Estimates, from a fitted model

Columns: ML-estimated phonon thermal conductivity [W/(m K)]; ML-estimated Young's modulus [GPa]
Ba5Ni6Sb10Sr4: 1.7, 56
BaSb2Te: 0.9, 46
trigonal Li3PrSb2 [P-3m1]: 2.5, 77
MnRh2Si2: 6.5, 220
YAuBi: 2.3, 90
As3Pd4Sr4: 2.2, 77
TmZrSi: 8, 140
Fe6Si3Bi2Se3S12: 2.3, 64
La2PI2 [P-3m1]: 2.0, 34
CoPd0.3Rh1.7: 9, 260
Ba0.94Mn0.06Fe2As2: 3.6, 100
La0.056Ta0.084Co4Sb11.68: 6.3, 150
ErIn4Ni2: 2.3, 120
EuCo1.92Sb0.6As1.4: 4.4, 100
Bi0.47Sb1.53Te3: 1.1, 49
Ge2SeO: 2.2, 43